Machine-learning estimates for materials that may not exist

NiCoVO5 [C2/c], Va(V) migration, ion charge: 2, path: the easiest | ML-r2SCAN+rVV10 on a learned potential's paths | migration barrier: 1.99 eV
6H-SiC(0001) contacted by TiAl | ML-DFT (r2SCAN) | interfacial energy: 0.76 J m⁻²
Al3O3(PO4) [R3m] | ML-DFT (r2SCAN) | hole effective mass m_p*: 3.5 m0
Mg2MnNbN4 [P2/m] | ML-hybrid DFT (HSE06) | estimated bandgap energy: 0.00 eV
NiGe(111)/La(111) interface | ML-r2SCAN+rVV10 (remark: this method failed a lab check) | interfacial cleavage energy: 2.97 J m⁻²
VYO4 [P3121], neutral vacant O site, O-rich limit | ML-DFT (r2SCAN) | formation energy: 5.18 eV
amorphous Sc41Si34Mo13Zr12 oxide | ML-r2SCAN+rVV10 (remark: a learned potential made the glass) | density ρ: 3.74 g/cm3
ZrP2O7 [C2/c] | ML-DD-r2SCANH with spin-orbit coupling | estimated bandgap energy: 8.68 eV
junction between InAs and In0.25Al0.75Sb, strained to In0.25Al0.75Sb (001) | ML-HSE06 with spin–orbit coupling (remark: this method failed a lab check) | VBM of InAs relative to In0.25Al0.75Sb: -0.14 eV
Cd2UO5 [C2/c] | ML-r2SCAN+U | estimated bandgap energy: 2.42 eV
ScPd3(111) (Pm-3m) on a Rb2S3(010) (Cmc21) substrate | ML-r2SCAN+rVV10 with HSE06 band edges (remark: this method failed a lab check) | electron barrier height: 0.53 eV
CaMg3Ga2Sb2O12 [Pmc21] | ML-hybrid DFT (HSE06) | ion-clamped dielectric constant: 3.49